Estimates for ideal, clean interfaces

Ag (001)/MnP-structured PtSi (111) interface | ML-r²SCAN+rVV10 (remark: this method has passed no lab check, and failed one on pairs that react) | work of separation: 2.1 J/m²
P63/mmc V2AlC(0001) on Fd-3m YRh2(110) | ML-r²SCAN+rVV10 | work of separation: 4.5 J/m²
Pd(111) on C(001) (diamond structure) | ML-r²SCAN+rVV10 (remark: this method failed its lab check) | work of separation: 3.8 J/m²
Pnma PrScO3(001) on F-43m CdS(110) | ML-r²SCAN+rVV10 | work of separation: 1.2 J/m²
Im-3m V (110) on top of F-43m TiNiSn (110) | ML-r²SCAN+rVV10 (remark: this method failed a lab check: work of separation) | work of separation: 4.5 J/m²
P6_3/mmc Ti3SiC2 (10-12) on top of Pa-3 PdAs2 (100) | ML-r²SCAN+rVV10 | work of separation: 2.1 J/m²
R-3m Ti8C5 (0001) on top of Fm-3m Tl2PtCl6 (111) | ML-r²SCAN+rVV10 (remark: this method failed a lab check: work of separation) | work of separation: 2.9 J/m²
Sb (0001)/Ti-terminated 211 MAX-structured Ti2AlN (0001) interface | ML-r²SCAN+rVV10 (remark: this method has passed no lab check, and failed one on pairs that react) | work of separation: 2.8 J/m²